Estimated by a model fitted to DFT

According to ML-estimated r²SCAN+rVV10, I4/mmm Sr2TiO4(001) on F-43m YNiSb(100) has a work of separation of 1.11 J/m².
At the ML-estimated r²SCAN+rVV10 level, a Fm-3m Au(111)/Pm-3m ZrRu(100) stack shows a work of separation of 3.72 J/m².
According to ML-estimated r²SCAN+rVV10, a R-3m PtTe(0001)/P-3m1 Ta2C(10-10) stack has a work of separation of 2.58 J/m².
According to ML-estimated r²SCAN+rVV10, a Pm-3m TiRu(110)/P-3m1 CaZn2As2(10-11) stack (remark: this method failed a lab check: work of separation) has a work of separation of 1.89 J/m².
At the ML-estimated r²SCAN+rVV10 level, Li(110)/La2SiO5(100) (remark: this method failed a lab check: a work of adhesion's change between two substrates) shows a work of separation of 1.04 J/m².
According to ML-estimated r²SCAN+rVV10, an I4/mmm In(110)/P4_2/mcm AgTaF6(001) stack (remark: this method failed a lab check: work of separation) has a work of separation of 0.75 J/m².
According to ML-estimated r²SCAN+rVV10, C2/c MgGeO3(11-1) on P21/c BaO2H2(001) has a work of separation of 1.46 J/m².
At the ML-estimated r²SCAN+rVV10 level, a P6/mmm ThIr5(10-10)/Pbam Y4C5(110) stack shows a work of separation of 3.06 J/m².
According to ML-estimated r²SCAN+rVV10, a Fm-3m Pt(111)/R-3 La4Ti3O12(01-12) stack (remark: this method failed a lab check: work of separation) has a work of separation of 1.28 J/m².
According to ML-estimated r²SCAN+rVV10, a P6/mmm ThNi2(10-10)/Cmc2_1 SrBi2Ta2O9(100) stack (remark: this method failed a lab check: work of separation) has a work of separation of 3.22 J/m².
At the ML-estimated r²SCAN+rVV10 level, a Fm-3m PbF2(110)/C2/m MgMoO4(110) stack shows a work of separation of 0.45 J/m².
At the ML-estimated r²SCAN+rVV10 level, P-6m2 NbN(10-12) on I4/mcm Hf2Si(211) shows a work of separation of 4.08 J/m².